{"formula": "Pt3Sn(111) on KMgF3(110) (cubic perovskite structure)", "xc": "ML-r2SCAN+rVV10", "remark": "this method failed a lab check", "work of separation W_sep [J/m2]": 0.51}
{"formula": "GaSb/In₀.₅Al₀.₄₃₇₅Ga₀.₀₆₂₅As₀.₄₃₇₅Sb₀.₅₆₂₅ heterojunction, pseudomorphic on GaSb(110)", "xc": "ML-HSE06 with spin–orbit coupling", "remark": "this method failed a lab check", "valence-band offset (GaSb minus In₀.₅Al₀.₄₃₇₅Ga₀.₀₆₂₅As₀.₄₃₇₅Sb₀.₅₆₂₅) [eV]": 0.42}
{"formula": "1L SnSe/HfSiS", "xc": "ML-r2SCAN+rVV10 with HSE06 band edges", "remark": "this method failed a lab check", "electron Schottky barrier [eV]": 1.30}
{"formula": "Nb₂O₅ (100) with a RuAl (110) overlayer", "xc": "ML-r2SCAN+rVV10", "remark": "this method failed a lab check", "work of separation W_sep [J/m2]": 1.46}
{"formula": "AlAsP (P fraction 0.8125)/HgCdS (Hg fraction 0.0625) heterojunction, pseudomorphic on InP(110)", "xc": "ML-HSE06 with spin–orbit coupling", "remark": "this method failed a lab check", "valence-band offset (AlAs₀.₁₈₇₅P₀.₈₁₂₅ minus Hg₀.₀₆₂₅Cd₀.₉₃₇₅S) [eV]": 0.86}
{"formula": "monoclinic As₆Cu₃MgSr₃Zn₂", "sg": "C2/m", "xc": "ML-r2SCANh", "predicted energy gap [eV]": 0.00}
{"formula": "orthorhombic CsK₂LiSe₂", "sg": "Ibam", "xc": "ML-hybrid DFT (HSE06)", "predicted energy gap [eV]": 3.13}
{"formula": "SiTiOxNy glass (Si:Ti = 68:32, O:N = 65:35)", "xc": "ML-r2SCAN+rVV10", "remark": "a learned potential made the glass", "energy of formation ΔEf [eV per atom]": -2.33}
{"formula": "glassy Ca₁₅Ga₁₆Ru₆₉", "xc": "ML-DFT (r2SCAN)", "remark": "a learned potential made the glass", "energy of formation ΔEf [eV per atom]": 0.09}
{"formula": "triclinic O₂₄Tm₅Y₁₁", "sg": "P1", "xc": "ML-DFT (r2SCAN)", "κL (avg., isotopically pure, 300 K, r2SCAN-BTE) [W m-1 K-1]": 10.0}
{"formula": "orthorhombic V₃B₄ (110) on top of triclinic In₄Sn₃O₁₂ (001)", "xc": "ML-r2SCAN+rVV10 with HSE06 band edges", "remark": "this method failed a lab check", "electron Schottky barrier [eV]": -0.50}
{"formula": "trigonal F₆K₂Mn", "sg": "P3̄m1", "xc": "ML-DFT (r2SCAN)", "remark": "without LO-TO splitting", "top zone-centre optical mode [cm^-1]": 634}
{"formula": "tetragonal Br₄H₂NaRb", "sg": "I422", "xc": "ML-r2SCAN+rVV10", "me* [m0]": 0.37}
{"formula": "FeGeTe₃ homobilayer", "xc": "ML-r2SCAN+rVV10", "remark": "this method failed a lab check", "ideal work of separation [J/m2]": 0.306}
{"formula": "cubic ScSe (100) on cubic BaZrO₃ (100)", "xc": "ML-r2SCAN+rVV10", "remark": "this method failed a lab check", "work of separation W_sep [J/m2]": 1.20}
{"formula": "tetragonal AgO₂P", "sg": "I4̄2d", "xc": "ML-DFT (r2SCAN)", "remark": "without LO-TO splitting", "top zone-centre optical mode [cm^-1]": 1038}
{"formula": "Ga₀.₄₁Sn₀.₃₉In₀.₂O₁.₆₉₅ glass", "xc": "ML-DFT (r2SCAN)", "remark": "a learned potential made the glass", "static relative permittivity εr": 13.9}
{"formula": "hexagonal PaSb", "sg": "P6̄m2", "xc": "ML-DFT-PBEsol", "predicted energy gap [eV]": 0.00}
{"formula": "1L PdSe₂/W (111)", "xc": "ML-r2SCAN+rVV10 with HSE06 band edges", "remark": "this method failed a lab check", "electron Schottky barrier [eV]": 1.33}
{"formula": "P21/c Pd7Se2(10-1) on Pbca ZnSb(100)", "xc": "ML-r2SCAN+rVV10 with HSE06 band edges", "remark": "this method failed a lab check", "electron Schottky barrier [eV]": 0.62}
{"formula": "largely disordered LuPt gate electrode on a-Al₂O₃, interfacial oxygen 7 nm⁻²", "xc": "ML-DFT (r2SCAN)", "remark": "a learned potential made the glass; this method failed a lab check", "EWF [eV]": 4.02}
{"formula": "rhombohedral MnNi₈Sc₃", "sg": "R3m", "xc": "ML-DFT (r2SCAN)", "plasma frequency ωp [eV]": 2.90}
{"formula": "orthorhombic Ba₂GaLaTe₅(100) surface", "sg": "Cmc2₁", "case": "from the bulk band edges", "xc": "ML-hybrid DFT (HSE06)", "ionization potential (IP) [eV]": 4.85}
{"formula": "rhombohedral B₂Ni₃Pa₄Pt₉Si₆", "sg": "R3m", "xc": "ML-DFT (r2SCAN)", "shear elastic modulus [GPa]": 66}